Estimated by a model fitted to DFT

ZrO2, Ti atom at an interstitial site in charge state 0, monoclinic by surrogate HSE06 -> migration energy 2.55 eV